Estimates, from a fitted model

Columns: ML-estimated elastic stiffness constant C12 [GPa]; ML-estimated room-temperature thermal conductivity [W/(cm K)]
Fd-3m Zn0.74Fe0.18Mg0.08Al1.94Cr0.05O4: 170 0.074
Cd1 F3 Na1: 39 0.0227
YRh2B2C: 180 0.239
Cr3 K1 La2 Li1 O10: 100 0.0234
P2 Tl1: 25 0.0187
Cu1 Mg1: 58 1.95
FeAuCa2: 34 0.127
C1 O4 Zn2: 90 0.0251
Rb0.9Tl0.1Br: 5.9 0.0086
B2 Ge1 Mo5: 160 0.220
Ni1 W1: 210 0.411
F7 Rb1 Tl1 Y1: 28 0.0112
Ag2 Ga1 Na2: 26 0.356
I6 Rb2 Se1: 12 0.00458
Cs3Mg2Zn2F11: 29 0.0147
Cs2GdAgBr6: 14 0.00422